{"compound": "Ge6 La5 Pt1 Ru7 Sc4", "space_group": "P1, no. 1", "method": "ML-DFT-r2SCAN", "real part of the relative permittivity at 633 nm": 6.2}
{"compound": "Ba1 Ga1 In1 Zn2", "space_group": "I4mm, no. 107", "method": "ML-DFT-r2SCAN", "real part of the relative permittivity at 633 nm": -0.1}
{"compound": "CaLa2MgRu", "space_group": "P4/mmm", "method": "ML-DFT-r2SCAN", "real part of the relative permittivity at 633 nm": -4.7}
{"compound": "Bi3 In4 La4 Sn1 Te4", "space_group": "P2/m, no. 10", "method": "ML-r2SCAN+rVV10", "real part of the relative permittivity at 633 nm": 7.1}
{"compound": "ordered In₀.₂₅Al₁.₇₅Sn₃", "space_group": "R-3, no. 148", "method": "ML-DFT-r2SCAN", "real part of the relative permittivity at 633 nm": -29.5}
{"compound": "Ga3 Pd2 Sc2 Si1", "space_group": "Cm, no. 8", "method": "ML-DFT-r2SCAN", "real part of the relative permittivity at 633 nm": 2.0}
{"compound": "TmFe2Ge2", "space_group": "I4/mmm", "method": "ML-DFT-r2SCAN", "real part of the relative permittivity at 633 nm": 0.0}
{"compound": "CsNiNpSe3", "space_group": "P21/m", "method": "ML-r2SCAN+rVV10", "real part of the relative permittivity at 633 nm": 5.8}
{"compound": "Ag2 W1 Y1", "space_group": "P4/mmm, no. 123", "method": "ML-DFT-r2SCAN", "real part of the relative permittivity at 633 nm": -1.2}
{"compound": "SrHf2MgGe", "space_group": "P4/nmm", "method": "ML-DFT-r2SCAN", "real part of the relative permittivity at 633 nm": 4.1}
{"compound": "La6AsSb2Se3", "space_group": "C2/m", "method": "ML-r2SCAN+rVV10", "real part of the relative permittivity at 633 nm": 7.3}
{"compound": "ordered Sr₀.₅Ca₀.₅CrGaPd", "space_group": "R-3m, no. 166", "method": "ML-DFT-r2SCAN", "real part of the relative permittivity at 633 nm": -2.5}
{"compound": "Ba2 C1 Co2 Si2", "space_group": "P-4m2, no. 115", "method": "ML-DFT-r2SCAN", "real part of the relative permittivity at 633 nm": 1.4}
{"compound": "Ca1 Ni3 Pd2", "space_group": "P6/mmm, no. 191", "method": "ML-DFT-r2SCAN", "real part of the relative permittivity at 633 nm": -7.4}
{"compound": "Ge3 Mo3 N5 Ti1", "space_group": "P-4m2, no. 115", "method": "ML-DFT-r2SCAN", "real part of the relative permittivity at 633 nm": 11.8}
{"compound": "Zr2Co3Si", "space_group": "P63/mmc", "method": "ML-DFT-r2SCAN", "real part of the relative permittivity at 633 nm": 0.5}
{"compound": "Fe2 Mg3 Ti4", "space_group": "C2/m, no. 12", "method": "ML-DFT-r2SCAN", "real part of the relative permittivity at 633 nm": 1.1}
{"compound": "Ca7 O22 Rh7 Zr3", "space_group": "P1, no. 1", "method": "ML-DFT-r2SCAN", "real part of the relative permittivity at 633 nm": 7.2}
{"compound": "CuSi4Ni9IrAu9", "space_group": "P4/mmm", "method": "ML-DFT-r2SCAN", "real part of the relative permittivity at 633 nm": -7.1}
{"compound": "VPt3", "space_group": "P63/mmc", "method": "ML-DFT-r2SCAN", "real part of the relative permittivity at 633 nm": 3.5}
{"compound": "Pt1 S4 Y5", "space_group": "I4/mmm, no. 139", "method": "ML-DFT-r2SCAN", "real part of the relative permittivity at 633 nm": -4.3}
{"compound": "Ag1 Au1 Mg1 Pt1", "space_group": "Pmmm, no. 47", "method": "ML-DFT-r2SCAN", "real part of the relative permittivity at 633 nm": -10.2}
{"compound": "Ge1 Pt1 Se1 Y1", "space_group": "R3m, no. 160", "method": "ML-DFT-r2SCAN", "real part of the relative permittivity at 633 nm": 3.8}
{"compound": "Ag5 Si1 Zn1", "space_group": "Cmcm, no. 63", "method": "ML-DFT-r2SCAN", "real part of the relative permittivity at 633 nm": -10.3}